README: all listed values are machine-learned estimates of what the stated method would give and should not be cited as calculations or measurements. Some random noise has been added.

Modelling the first-neighbour pair formed by Ca occupying one In site and a vacancy left by a missing In atom in In2O3 with estimated HSE06, one finds that the pairing energy (isolated neutral defects minus neutral pair, positive if bound) is about -0.05 eV.
For the relaxed work of adhesion for the TiN(001)/baddeleyite-type ZrO2(-111) interface after the addition of a sheet density of 1.1e15 C atoms per cm² (remark: this method failed a lab check: a work of adhesion's change between two substrates), the estimated r2SCAN+rVV10 value is 1.3 J/m2.
Checked the estimated r2SCAN interfacial segregation energy for interstitial F at the interface that Ge(110) forms with MoSi2 (remark: an idealized interface) and got -1.33 eV.
Question: For the Ge-on-Si substitution and N substituting for Si on neighbouring sites in Si, what is the pair dissociation energy (energy needed to split the neutral pair into isolated neutral defects) in estimated HSE06? Answer: 0.3 eV.
The table lists the estimated HSE06 binding energy for an extra Sc atom between lattice sites paired with Sc at a site normally held by Zn at nearest-neighbour distance in crystalline InGaZnO4, with Ga and Zn ordered in rows (remark: all defects neutral) as about -0.5 eV.
Modelling the V3Ge (relaxed from COD 1538974)/Ge(110) interface with an extra Co atom between lattice sites (remark: an idealized interface) with estimated r2SCAN, one finds that the segregation energy (negative when the best interface site is more stable than a site inside the semiconductor) is -2.6 eV.
The estimated HSE06 prediction for the association energy (energy released on pairing, with all species neutral) of the first-neighbour pair formed by an extra Al atom between lattice sites and Si occupying one Ga site in In0.5Ga0.5As, with In and Ga in alternate (001) planes (the real alloy is mostly random) is 0.1 eV.
The estimated HSE06 prediction for the neutral binding energy (referenced to the two isolated neutral defects, positive if pairing is favoured) of a single Hf interstitial and the Br-on-S substitution side by side in ZnS is about 0.0 eV.
Estimated HSE06 puts the pair binding energy (neutral charge states, negative if unbound) for one Ag atom in place of a host Ge atom next to Ba occupying one Si site in SiGe at 1.9 eV.
The estimated HSE06 number for the defect-pair binding energy (all species neutral, positive for attraction) of the Si-on-O substitution adjacent to the Sc interstitial in Hf0.5Zr0.5O2 in hafnia's polar orthorhombic form, with Hf and Zr in alternate (001) planes is 1.60 eV.
